cubic Cu$_3$TaS$_4$(100) deposited on cubic BaSnO$_3$(100) / ML-r2SCAN+rVV10 with HSE06 band edges / VBO (Cu$_3$TaS$_4$ − BaSnO$_3$) 0.7 eV
amorphous silicon titanium lanthanum oxynitride (Ti/(Si+Ti+La) = 0.11, La/(Si+Ti+La) = 0.09, N/(N+O) = 0.19) / an ML model of a learned potential / ρ$_{mass}$ 2.9 g/cm^3
Ga$_5$As$_3$Se$_3$ [Cm] / ML-r2SCAN / bulk elastic modulus 52 GPa
tantalum niobium oxide TaNbO$_4$ [Cmmm], (130)-oriented surface / ML-r2SCAN / work function φ 3.8 eV
amorphous Ga66Se34 oxide / ML-r2SCAN+rVV10 (remark: a learned potential made the glass) / elastic modulus 67 GPa
Mo$_3$Sb$_6$As [I4/mmm] / ML-r2SCAN+rVV10 / bulk elastic modulus 123 GPa
zirconium titanium carbide ZrTiC [R3m], C–Zr exchange defect, charge: 0 / ML-r2SCAN / formation energy of a close antisite pair 10.0 eV
TiSi2 (001) [Fddd]/Cs2PtCl6 (111) interface / ML-r2SCAN+rVV10 with HSE06 band edges (remark: this method failed a lab check) / Schottky barrier Φ$_n$ 0.7 eV